Estimated by a model fitted to DFT

3C-SiC, interstitial Zr diffusion, net charge 0 by ML-estimated HSE06 => migration barrier 1.91 eV